Estimated by a model fitted to DFT

Y2O3 [Ia-3], Na migration by the interstitial mechanism, bixbyite, charge +1 by ML-predicted HSE06 -> migration barrier 1.33 eV
stannic oxide [#136], Sn-vacancy-assisted migration of Sn-site Ge, rutile, -4 charge state by ML-r2SCAN -> migration barrier 2.28 eV
BN [P63/mmc], Cr migration by the interstitial mechanism, hexagonal, charge +1 by surrogate HSE06 -> migration barrier 0.3 eV
SiC [F-43m], O migration by the vacancy mechanism, 3C, on Si's site, paired with a vacancy of Si, charge -1 by surrogate r2SCAN -> migration barrier 6.1 eV
disilicon dinitride oxide [#36], Nb interstitial migration, orthorhombic, +2 charge state by estimated r2SCAN -> migration barrier 0.91 eV
zirconium oxide [#14], Si interstitial migration, monoclinic, +2 charge state by ML-estimated r2SCAN -> migration barrier 2.45 eV
aluminium oxide [#167], Cr interstitial migration, corundum, +1 charge state by estimated r2SCAN -> migration barrier 3.18 eV
germanium oxide [#136], Ge-vacancy-assisted migration of Ge-site Ca, rutile, -6 charge state by ML-estimated r2SCAN -> migration barrier 2.5 eV
zinc(II) sulfide [#216], S-vacancy-assisted migration of S-site N, zinc-blende, +1 charge state by ML-r2SCAN -> migration barrier 1.92 eV
cadmium(II) telluride [#216], Cd-vacancy-assisted migration of Cd-site Y, zinc-blende, -1 charge state by estimated r2SCAN -> migration barrier 1.28 eV
zinc(II) oxide [#186], Mo interstitial migration, wurtzite, +4 charge state by estimated r2SCAN -> migration barrier 1.37 eV
titania [#136], Ti-vacancy-assisted migration of Ti-site Be, rutile, -6 charge state by ML-r2SCAN -> migration barrier 1.48 eV
hafnium dioxide [#29], Fe interstitial migration, polar orthorhombic, +3 charge state by ML-estimated r2SCAN -> migration barrier 2.89 eV
C [Fd-3m], Bi migration by the vacancy mechanism, diamond-cubic, on C's site, paired with a vacancy of C, charge 0 by ML-estimated r2SCAN -> migration barrier 10.39 eV
scandium(III) oxide [#206], Ge interstitial migration, bixbyite, -2 charge state by ML-estimated r2SCAN -> migration barrier 1.45 eV
yttrium aluminum garnet [#230], As interstitial migration, garnet, +1 charge state by ML-HSE06 -> migration barrier 0.8 eV